Approximate values: calculated results with some random noise added.

The approximate DFT-r2SCAN number for the unrelaxed work of adhesion of crystalline MoTiN<sub>2</sub> on an a-Al<sub>2</sub>O<sub>3</sub> substrate (remark: a learned potential made the glass) is about 1.69 J/m^2.
The approximate r2SCAN+rVV10 value of the rigid work of separation for monolayer SnSe on Ti(10-10) (remark: the sheet didn't stay whole) is 2.9 J/m^2.
Applied to crystalline Zr3TiC4 on amorphous ZrO2 (remark: a learned potential made the glass), approximate DFT-r2SCAN gives the unrelaxed work of adhesion as about 2.35 J/m^2.
The predicted rigid work of separation for monolayer BiOCl supported on Pd(100), using approximate r2SCAN+rVV10, is 0.5 J/m^2.
Going by approximate DFT-r2SCAN, the unrelaxed work of adhesion for CrSr on an a-SiO<sub>2</sub> substrate (remark: a learned potential made the glass) should be 2.3 J/m^2.
For the unrelaxed work of adhesion for BaCr on an a-ZrO<sub>2</sub> substrate (remark: a learned potential made the glass), the approximate DFT-r2SCAN value is about 3.09 J/m^2.
Note on Zr<sub>3</sub>Pt on an a-SiO<sub>2</sub> substrate (remark: a learned potential made the glass): unrelaxed work of adhesion with approximate DFT-r2SCAN is 2.96 J/m^2.
Next is monolayer GeSe on Pd(111), where approximate r2SCAN+rVV10 puts the rigid work of separation at about 2.7 J/m^2.
Density functional theory with approximate r2SCAN+rVV10 puts the rigid work of separation for monolayer MoS2 on NiAl(110) at 1.13 J/m^2.
The approximate r2SCAN+rVV10 result for the rigid work of separation of monolayer MoSe<sub>2</sub> supported on Zr(0001) is 2.43 J/m^2.
The approximate r2SCAN+rVV10 data give the rigid work of separation for monolayer BiOCl on 1T-TaS2 as about 0.41 J/m^2.
Note that the approximate DFT-r2SCAN unrelaxed work of adhesion for crystalline TiC on an a-HfO<sub>2</sub> substrate (remark: a learned potential made the glass) is about 1.49 J/m^2.
The approximate DFT-r2SCAN functional places the unrelaxed work of adhesion for largely disordered Zr<sub>3</sub>Ca on an a-Al<sub>2</sub>O<sub>3</sub> substrate, with 4.5 interfacial O atoms per nm² (remark: a learned potential made the glass) at 3.26 J/m^2.
Based on approximate DFT-r2SCAN, the unrelaxed work of adhesion for crystalline PtRe on an a-ZrO<sub>2</sub> substrate (remark: a learned potential made the glass) is estimated at about 2.32 J/m^2.
Approximate DFT-r2SCAN unrelaxed work of adhesion for crystalline Nb3MoC4 on amorphous ZrO2 with 7 O/nm² between them (remark: a learned potential made the glass): 3.0 J/m^2.
Note on monolayer HfSe<sub>2</sub> supported on Pt(111): rigid work of separation with approximate r2SCAN+rVV10 is 1.28 J/m^2.
The approximate DFT-r2SCAN prediction for the unrelaxed work of adhesion of crystalline PdZn on an a-HfSiO<sub>4</sub> substrate (remark: a learned potential made the glass) is about 0.2 J/m^2.
The rigid work of separation obtained with approximate r2SCAN+rVV10 for monolayer GaTe supported on Al(110) is about 0.13 J/m^2.
